Estimates, from a fitted model

For each compound: ML-estimated Debye temperature [kelvins]; ML-estimated bulk modulus [gigapascals]; ML-estimated average atomic volume [Å³/atom]
YbZn2N2 = 431 139 12.46
Si0.25N0.75 = 741 85 11.75
TeS2O9 [P2_1/c, no. 14] = 283 20.7 13.68
Nb10V5Ir3 = 350 215 16.06
V2W2O9 = 429 137 11.51
Tb4Ti(SO)4 = 335 101 17.37
WIr2As2 = 266 228 15.31
CaAgNi = 258 74 19.22
K2Ag3 = 150 21.1 30.7
SnMgIn [P-62m, no. 189] = 173 43.3 24.7
Al1.01Co0.495Ni0.4802Ge0.0148 [Pm-3m, no. 221] = 539 165 11.98
EuPbSi3 [I4mm] = 261 65 22.1
Ga2CoPd = 332 164 13.17
TbAlCu2 = 285 94 16.92
W7Zr3 = 330 231 18.25
SmSbNb = 228 90 23.8
Nb(PbPt)2 = 158 110 20.6
CeNi2Ir3 = 295 208 15.70
TlAs = 171 49.3 28.5
Si0.6C0.4 = 998 191 11.59
TaNiC = 410 264 10.98
Gd4Mn3Nb2B8 = 485 150 13.15
CsLiSeP2O9 = 314 28.0 15.33
DySiPd2 = 263 129 17.27
BaMn2As1.9P0.1 = 258 46.7 23.2
Zr6N5 = 547 216 13.05
NiB2 = 743 241 7.75
MnSbPb2O6 = 322 121 13.01
Cr1.782In0.198Te3 = 198 44.1 25.4
ScBe13 = 1104 115 9.08
Hf9Ti2V8N = 245 130 17.57
LuAgP2 = 293 96 18.21